{"formula": "Zn3InPTe3", "sg": "R3m", "xc": "ML-DFT-r2SCAN", "hole mass [m_e]": 0.45}
{"formula": "triclinic Ni2Co", "sg": "No. 2", "xc": "ML-DFT-r2SCAN", "bulk modulus [GPa]": 218}
{"formula": "crystalline Ti3ZrC4 on amorphous Al2O3", "xc": "ML-DFT-r2SCAN", "remark": "a learned potential made the glass; this method failed a lab check", "effective work function [eV]": 4.61}
{"formula": "monoclinic CsAu2F7", "sg": "No. 15", "xc": "ML-DFT-r2SCAN", "electron effective mass [electron masses]": 6.3}
{"formula": "triclinic AgNpH2Cl8", "sg": "No. 2", "xc": "ML-r2SCAN+rVV10", "hole mass [m_e]": 5.1}
{"formula": "IrSn2/BAs(110)", "xc": "ML-DFT-r2SCAN", "interface energy [J/m²]": 1.35}
{"formula": "Tl(0001) on ScN(001) (rock salt structure)", "xc": "ML-r2SCAN+rVV10 with HSE06 band edges", "electron barrier [eV]": -0.17}
{"formula": "a-Al0.31Ga0.29S0.4", "xc": "ML-r2SCAN+rVV10", "remark": "a learned potential made the glass", "formation energy [eV/atom]": -0.76}
{"formula": "RuAl(110) on B-ended Mo2B(001) (CuAl2 structure)", "xc": "ML-r2SCAN+rVV10", "remark": "this method failed a lab check", "work of separation [J/m²]": 4.54}
{"formula": "β-Al0.75In0.25GaO3/β-Al1.5Ga0.5O3 heterojunction on β-Al1.25In0.5Ga0.25O3(001)", "xc": "an ML model of a dielectric-dependent hybrid + spin-orbit coupling", "remark": "this method failed a lab check", "electron barrier from the first layer into the second [eV]": 0.80}
{"formula": "GaN channel with an a-TbNbO4 dielectric", "xc": "ML-r2SCAN with hybrid band edges", "remark": "a learned potential made the glass; this method failed a lab check; 4f levels left out", "electron barrier [eV]": 1.12}
{"formula": "Sb(0001) on YF3(010) (β-YF3 structure)", "xc": "ML-r2SCAN+rVV10", "remark": "this method failed a lab check", "work of separation [J/m²]": 0.21}
{"formula": "orthorhombic Y4SnPTe2", "sg": "No. 65", "xc": "ML-DFT-r2SCAN", "bulk modulus [GPa]": 67}
{"formula": "orthorhombic Bi3AlO6", "sg": "No. 36", "xc": "ML-DFT-HSE06", "electronic permittivity": 5.15}
{"formula": "hexagonal V3Zn5Ga2F25", "sg": "No. 189", "xc": "ML-r2SCAN+U and HSE06", "static dielectric constant": 7.3}
{"formula": "TiScSbO6", "sg": "P42nm", "case": "temperature: 300", "xc": "ML-DFT-r2SCAN", "mean lattice thermal conductivity with one isotope of each element at 300 K by the Boltzmann equation in r2SCAN [W/(m K)]": 12.2}